1. amorphous Zr52P48: ML-r²SCAN (remark: a learned potential made the glass) per-atom formation energy -1.1 eV atom⁻¹
2. melt-quenched amorphous Ni42C58 (at.%, 2.547 g/cc): ML-r²SCAN+rVV10 (remark: a learned potential made the glass) per-atom formation energy 0.5 eV atom⁻¹